Machine-learning estimates, not calculations

ML-HSE06 gives a complex of Re on the W sublattice and the Ta-on-W substitution at nearest-neighbour separation in bulk 2H-WSe2 a binding energy (Fermi level at mid-gap) of 0.37 eV.
estimated HSE06 gives interstitially diffusing P in charge state +5 in MgO (Fm-3m) (rock-salt) a migration barrier of 3.23 eV.
ML-HSE06 predicts that the Y_Ga substitutional defect in the first coordination shell of F occupying one N site in wurtzite GaN (P63mc) has a binding energy (positive if they attract) (F_N(0) + Y_Ga(0) → F_N–Y_Ga(0)) of 0.8 eV.
surrogate DFT-HSE06 predicts that the complex formed by a substitutional silver impurity and vanadium in an interstitial position in diamond cubic Si (Fd-3m, #227) (remark: shallow levels aren't counted) has a (1+/0) defect level above the top of the valence band of 0.3 eV.
surrogate r2SCAN gives F interstitial with charge +1 in Al2O3 (C2/m) (θ-phase) a migration barrier of 1.31 eV.
surrogate HSE06 gives a Li atom occupying a B site next to S in place of one As atom in zinc-blende BAs (remark: shallow levels aren't counted) a location of ε(0/-1) above the valence band edge of 0.43 eV.
ML-estimated HSE06 gives the Sc_Al-Cl_i pair in wurtzite AlN a binding energy of the complex formed via Sc_Al(0) + Cl_i(+1) → Sc_Al–Cl_i(+1) of 0.43 eV.
ML-predicted HSE06 gives the Ag_Si substitutional defect immediately neighbouring the Te-on-C substitution in 4H-SiC a binding energy at E_F = mid-gap of 2.62 eV.
estimated r2SCAN predicts that diffusing Te interstitials, q = 0 in Ge (diamond-cubic) has a migration enthalpy of 1.29 eV.
ML-predicted HSE06 predicts that P on the In site beside N substituting for O in bixbyite In2O3 (Ia-3) (remark: shallow levels aren't counted) has a transition level above valence band (+6/+5) of 0.19 eV.
ML-estimated HSE06 predicts that Al replacing a Sn atom next to Cd at a Sn site in litharge-type SnO has a Fermi-level-dependent binding energy at the valence band's top of 0.16 eV.
surrogate HSE06 gives the Lu_In-V_In pair in zinc-blende InP (F-43m) (remark: shallow levels aren't counted) a transition level above valence band (-2/-3) of 1.02 eV.
estimated HSE06 gives the Nb_Hf-W_Hf pair in HfO2 (Pca21) an energy lowering upon pairing, Nb_Hf(+1) + W_Hf(+1) → Nb_Hf–W_Hf(+2) of 0.07 eV.
ML-estimated HSE06 gives the nearest-neighbour configuration of Si at a site normally held by Hf and In on the Hf sublattice in HfZrO4 (Pc) (an ordered alloy) a binding energy, neutral complex from neutral partners of 0.82 eV.
estimated r2SCAN gives oxygen hopping via vacancies in W (Im-3m) (bcc, on W's site, paired with a vacancy of W) an activation energy for migration of 1.78 eV.
ML-estimated HSE06 gives K on the Ga site paired with a Sn atom occupying a Ga site in zinc-blende GaAs (remark: shallow levels aren't counted) a transition level above valence band (+1/0) of 0.24 eV.
ML-predicted HSE06 predicts that gallium replacing a silicon atom next to substitutional niobium on the silicon sublattice in α-quartz SiO2 has a binding energy (positive if they attract) (Ga_Si(-1) + Nb_Si(0) → Ga_Si–Nb_Si(-1)) of 0.11 eV.
estimated HSE06 predicts that the nearest-neighbour pair of Sc occupying one B site and the B monovacancy in h-BN has a binding energy (positive if they attract) (Sc_B(0) + v_B(0) → Sc_B–v_B(0)) of 3 eV.
ML-estimated r2SCAN predicts that the +2 state of Pd atom at an interstitial site in tetragonal ZrO2 has a kinetic barrier to long-range diffusion of 2.22 eV.
ML-HSE06 gives interstitial Na in the first coordination shell of one F atom in place of a host O atom in β-Ga2O3 (C2/m) a binding energy (positive if they attract) (F_O(+1) + Na_i(+1) + 2 e⁻ → F_O–Na_i(0)) of -0.34 eV.
surrogate r2SCAN gives Zr migration by the interstitial mechanism in CdTe (F-43m) (zinc-blende, charge +1) an activation energy for migration of 1.27 eV.
ML-predicted HSE06 predicts that a Zr_Si substitution beside a Ti_Si substitution in beta-Si3N4 (P63/m) has a binding energy (positive if they attract) (Fermi level at mid-gap) of 0.09 eV.
estimated HSE06 gives the first-neighbour pair formed by Lu at a site normally held by Zn and Sn on the Zn sublattice in wurtzite ZnO (P63mc) a binding energy (positive if they attract) (Lu_Zn(+1) + Sn_Zn(+1) → Lu_Zn–Sn_Zn(+2)) of -0.46 eV.
estimated r2SCAN predicts that Ca migration by the interstitial mechanism in ZrSiO4 (I41/amd) (zircon-type, charge +2) has a migration barrier of 0.27 eV.
ML-r2SCAN predicts that F migration by the vacancy mechanism in TiO2 (P42/mnm) (rutile, on O's site, paired with a vacancy of O, charge +3) has a long-range migration barrier of 1.04 eV.